Estimated by a model fitted to DFT

ML-HSE06 predicts that Y at an Al site beside a P atom occupying an Al site in wurtzite AlN (remark: shallow levels aren't counted) has a transition level above valence band (+2/0) of 3.79 eV.
ML-estimated HSE06 predicts that one Al atom in place of a host Zr atom immediately neighbouring one Sc atom in place of a host Zr atom in Hf0.5Zr0.5O2 in hafnia's polar orthorhombic form, with Hf and Zr in alternate (001) planes has a binding energy (positive if they attract) (between neutral defects) of 1.18 eV.
estimated HSE06 predicts that N occupying one O site as a nearest neighbour of a single I atom replacing O in monoclinic ZrO2 has a binding energy in the neutral charge state of 3.75 eV.
ML-predicted HSE06 predicts that the nearest-neighbour pair of Ag occupying one Ge site and As substituting for Si in zinc-blende SiGe (an ordered alloy) has a binding energy (positive if they attract) (Ag_Ge(-1) + As_Si(+1) → Ag_Ge–As_Si(0)) of 0.93 eV.
ML-HSE06 predicts that interstitially diffusing Ru with charge +1 in HfO2 (monoclinic) has a diffusion barrier of 3.16 eV.
ML-predicted HSE06 gives a nearest-neighbor pair of tungsten in place of one beryllium atom and substitutional arsenic on the oxygen sublattice in wurtzite BeO a binding energy (positive if they attract) (As_O(-1) + W_Be(-3) → As_O–W_Be(-4)) of -0.18 eV.
surrogate r2SCAN gives the -6 state of vacancy-assisted Ba on Ti sites (with V_Ti) in anatase TiO2 a migration barrier of 2.6 eV.
ML-estimated HSE06 predicts that Te on N's site next to Zn on Si's site in β-Si3N4 (remark: shallow levels aren't counted) has a +2/+1 charge-state transition energy above the VBM of 0.67 eV.